# Machine-learning estimates for known or invented materials

With ML-r²SCAN, we obtain for Si3Ge3N8 in C2/c (remark: without LO-TO splitting) a highest phonon wavenumber at q = 0 (without LO–TO splitting) of 1069 cm-1.

With ML-r²SCAN, we obtain for Rh$_5$CoIn$_6$ in P2/m a Drude plasma frequency of 3.7 eV.

With ML-r²SCAN, we obtain for UW7 in I4/mmm a room-temperature resistivity of 11 μΩ·cm.

Calculations on LiNO3·3H2O in Cmcm, orthorhombic with ML-r2SCAN+rVV10 yield a bulk elastic modulus of 27 GPa.

Calculations on Al$_3$TeIr$_3$ in P6$_3$/m with ML-r²SCAN yield a Drude plasma frequency of 2.9 eV.

Calculations on amorphous Te83Be17 oxynitride with 30% N with ML-HSE06 (remark: a learned potential made the glass) yield a predicted energy gap including band tails of 2.7 eV.

With an ML model of a dielectric-dependent hybrid + spin-orbit coupling, we obtain for the BiScO$_3$/SrSnO$_3$ heterojunction (substrate: KSbO$_3$(001)) (remark: this method failed a lab check) an E$_c$(SrSnO$_3$) - E$_c$(BiScO$_3$) of -0.5 eV.

Calculations on the crystalline Mo$_3$Ca/Al$_2$O$_3$ interface, interfacial oxygen 4.5 nm⁻² with ML-r²SCAN (remark: a learned potential made the glass) yield an unrelaxed interfacial separation energy per unit area of 2.6 J/m^2.

With ML-r2SCAN+rVV10, we obtain for ZrO$_2$-SiO$_2$-TiO$_2$-Al$_2$O$_3$ glass (32.5 mol% SiO$_2$, 10.5 mol% TiO$_2$ and 4.7 mol% Al$_2$O$_3$, balance ZrO$_2$) (remark: a learned potential made the glass) a modulus of elasticity of 106 GPa.

With ML-r2SCAN on a learned potential's paths, we obtain for bismuth vacancy diffusion in Ta$_2$BiC in P6$_3$/mmc (path: the easiest) a migration energy of 1.1 eV.

Calculations on C$_{12}$H$_{28}$Br$_{12}$Cu$_6$N$_4$Sn in R-3 with ML-r2SCAN+rVV10 yield a rigidity modulus of 8 GPa.

With ML-r²SCAN, we obtain for Y$_6$PtRh in Amm2 a Drude plasma frequency of 1.9 eV.